Estimates, from a fitted model

# ML-estimated zero-frequency dielectric constant; ML-estimated formation enthalpy [eV/atom]; ML-estimated thermal expansion coefficient [ppm/K]
Cr1.86Fe0.14O3: 14 -2.31 7.2
Rb2W4O13: 36 -2.25 10.1
Zn1.96Co0.04V2O7: 11 -2.15 7.5
Ba5Si6NiCl2O17: 7.6 -3.13 11.2
BTaTiO6: 37 -3.01 4.2
KSiErO4: 10 -3.34 10.1
GdSiTaO6: 21 -3.39 5.3
SbTiAlO6: 20 -2.67 5.7